A fitted model's guesses for real and hypothetical materials (not calculations).

Calculations on a β-Al0.25In0.25Ga1.5O3/β-(AlxGa1−x)2O3 (x = 0.75) heterostructure on a (001) β-Al1.25In0.25Ga0.5O3 substrate with an ML model of a dielectric-dependent hybrid with spin–orbit coupling (remark: this method failed a lab check) yield a valence band discontinuity ΔEv (positive if higher in β-Al0.25In0.25Ga1.5O3) of 0.33 eV.